formula; space group; theory; electron effective mass [m₀]
AlCa2LiGe2; Pnma; ML-r2SCAN; 0.43